# Machine-learning estimates

1. Na(110)/BiAlO3(11-20) interface: ML-r2SCAN+rVV10 with HSE06 band edges (remark: this method failed a lab check) n-SBH 0.48 eV
2. Mg(10-11)/cubic GaN(100) interface, fit 2: ML-r2SCAN+rVV10 with HSE06 band edges (remark: this method failed a lab check) n-SBH 0.81 eV
3. HfSiS(001)/PtSe2(0001) interface: ML-r2SCAN+rVV10 with HSE06 band edges (remark: this method failed a lab check) n-SBH 0.33 eV
4. Ti2GaN(0001)/hexagonal ZnS(10-10) [4H polytype] interface: ML-r2SCAN+rVV10 with HSE06 band edges (remark: this method failed a lab check) n-SBH 1.01 eV
5. CoSi2(110)/YNiBi(110) interface: ML-r2SCAN+rVV10 with HSE06 band edges (remark: this method failed a lab check) n-SBH 0.12 eV
6. Ti5Se4(100)/Ca3SiO(001) interface: ML-r2SCAN+rVV10 with HSE06 band edges (remark: this method failed a lab check) n-SBH 0.85 eV
7. HoRh(110)/CaGeN2(110) interface: ML-r2SCAN+rVV10 with HSE06 band edges (remark: this method failed a lab check; 4f levels left out) n-SBH 1.93 eV
8. NbIr3(110)/Gd2Ti2O7(110) interface: ML-r2SCAN+rVV10 with HSE06 band edges (remark: this method failed a lab check; 4f levels left out) n-SBH 0.76 eV
9. P63/mmc NiSb(0001) on Fm-3m LuN(100): ML-r2SCAN+rVV10 with HSE06 band edges (remark: this method failed a lab check) n-SBH 0.03 eV
10. ZrH2(101)/MgF2(110) interface: ML-r2SCAN+rVV10 with HSE06 band edges (remark: this method failed a lab check) n-SBH 2.32 eV
11. TaIr3(111)/InNbO4(010) interface: ML-r2SCAN+rVV10 with HSE06 band edges (remark: this method failed a lab check) n-SBH 1.16 eV
12. Sr3SnO(100)/Al2TiO5(010) interface: ML-r2SCAN+rVV10 with HSE06 band edges (remark: this method failed a lab check) n-SBH 0.50 eV
13. Nb3S4(10-10)/BaZrO3(110) interface: ML-r2SCAN+rVV10 with HSE06 band edges (remark: this method failed a lab check) n-SBH 0.61 eV
14. Fd-3m Bi2Ru2O7(100) on P4/nmm SnO(001): ML-r2SCAN+rVV10 with HSE06 band edges (remark: this method failed a lab check) n-SBH -0.17 eV
15. AuSn(10-10)/CsO(010) interface: ML-r2SCAN+rVV10 with HSE06 band edges (remark: this method failed a lab check) n-SBH 2.27 eV
16. Al(110)/CaTiO3(001) interface: ML-r2SCAN+rVV10 with HSE06 band edges (remark: this method failed a lab check) n-SBH 0.18 eV